| crystal | method | remark | work of separation [J/m²] |
|---|---|---|---|
| bcc Mo(111)/rhombohedral GeSb2Te4(0001) interface | ML-r²SCAN+rVV10 | this method failed a lab check | 2.28 |